Learned estimates of DFT results for possibly hypothetical materials (not calculations).

Formula	Space group	Functional	Predicted bandgap energy [eV]
O5 U1 Zr1	C2/c	ML-HSE06	3.67
Co1 F6 Rb1 Sb1	Pbca	ML-HSE06	4.87
Ag1 Li1 O8 Re2	I-4	ML-HSE06	3.69
Ga1 In1 La2 N1	P-3	ML-HSE06	0.00
Br2 Cs1 O3 Sc1 Se1	P-1	ML-HSE06	5.15
Al2 Ca3 O12 Sn2 Ti1	I4_1/acd	ML-HSE06	5.08
Ca1 La1 Mn1 O6 W1	Pc	ML-HSE06	1.90
Cu5 Se3	P4_2/mnm	ML-HSE06	0.00
Na24TlIn3N12	Cc	ML-HSE06	1.18
As3 Ba2 Cd2 Li1	R3m	ML-HSE06	1.03
Cl6 K2 Na1 Ti1	Ibca	ML-HSE06	2.77
Ca1 Cu2 F6	I4/mmm	ML-HSE06	4.26